Formula & Space group & Method & Daylight transmission at 10 nm thickness [%] \\
\hline
Ta2Ni5AlB2 & P-3m1 & ML-DFT (r2SCAN) & 25.1 \\
In₂Au₅Zn & P4̄2m & ML-DFT (r2SCAN) & 24.2 \\
Ti3Tc3Co & Cmcm & ML-DFT (r2SCAN) & 12.5 \\
Sr₂AsCr₄In₃ & P4̄m2 & ML-DFT (r2SCAN) & 34.8 \\